Learned estimates of DFT results for real and hypothetical materials (not first-principles results)

## LaHf5Ru4Au6 (P-1)
ML-r2SCAN results
reflectivity at the dip wavelength: 47.4 %

## tetragonal La5MnZn4 (P4/mmm, No. 123)
ML-r2SCAN results
visible transmittance T_vis at a film thickness of 10 nm: 24.1 %

## cubic gallium(III) nitride (F-43m, No. 216), Si_{Ga}, at the chemical potential limit most favorable to the defect
ML-r2SCAN with HSE06 band edges results
remark: further charges may be stable
formation energy in the +1 charge state with the Fermi level at the valence band maximum: -2.09 eV

## Fm-3m HfN(100)/Pnma NiSi(111) interface
ML-r2SCAN+rVV10 results
ΔΦ (HfN relative to NiSi): -2.40 eV

## orthorhombic ordered ScHf0.5Ti0.5Ir2 (Immm, No. 71)
ML-r2SCAN results
density: 13.7 g/cm3

## monoclinic CaLaPd2 (P21/m, No. 11)
ML-r2SCAN results
reflectivity (450 nm): 43.9 %

## CaAuGa2Al (Imm2)
ML-r2SCAN results
reflectivity (450 nm): 57.9 %

## tetragonal Ru2Si2Zr (I4/mmm, No. 139)
ML-r2SCAN results
C44: 85.2 GPa

## LaY33In27Co12Ag5 (Cmmm)
ML-r2SCAN results
CIELAB lightness L*: 77.0

## tetragonal AgSe4Sn5 (I4/mmm, No. 139)
ML-r2SCAN results
interband ε_2 at 5 eV: 4.23

## tetragonal Co7H26ScSr8 (P-4m2, No. 115)
ML-r2SCAN results
density of states at the Fermi level: 0.112 per eV per atom

## monoclinic AlNi6SiY2 (C2/m, No. 12)
ML-r2SCAN results
visible transmittance T_vis at a film thickness of 10 nm: 26.5 %

## Sc4MnMo15SN11 (R3m)
ML-r2SCAN results
log-log slope of magnetic moment versus volume: 1.05

## Mg4Zn2SbAsN2 (I-4m2)
ML-HSE06 results
n: 3.13

## LaIr3P (I4mm)
ML-r2SCAN results
volume-normalized absorption cross section of a small nanosphere in water (400–700 nm): 13.0 μm²/μm³

## tetragonal CoGa6Sr (P4/mmm, No. 123)
ML-r2SCAN results
density: 6.41 g/cm3

## orthorhombic Ba2Cl5IrO (Cmcm, No. 63)
ML-r2SCAN+rVV10 and HSE06 results
below-bandgap Fresnel reflectance: 0.092

## KBiAs2S7 (P21/c)
ML-r2SCAN+rVV10 results
ΔE to next CB: 0.00 eV

## NaAgAl2Se4 (I-4)
ML-r2SCAN results
conduction-band density-of-states effective mass: 0.210 m0

## cubic KMn6O15Ti4 (Im-3m, No. 229)
ML-r2SCAN+U results
C12: 96 GPa

## orthorhombic CsFe2P4 (Fddd, No. 70)
ML-r2SCAN results
spin polarisation P(E_F): -4 %

## monoclinic As6HfRh3Sc2 (C2/m, No. 12)
ML-r2SCAN+rVV10 results
CIELAB lightness L*: 74.9

## YCuSc4S8 (R3m)
ML-r2SCAN results
maximum clamped-film piezoelectric constant e_31,f: 0.127 C/m²

## Hg0.5625Mg0.4375S0.625Se0.375/In0.6875Al0.0625Ga0.25As0.75P0.25 heterostructure on InP(110)
ML-HSE06 + SOC results
estimated band gap E_g of In0.6875Al0.0625Ga0.25As0.75P0.25: 0.81 eV